Predictions of a model fitted to DFT for real and hypothetical materials.

formula  symmetry  functional  energy of formation [eV/atom]
WVTlCa4O10  No. 15  ML-r²SCAN  -2.79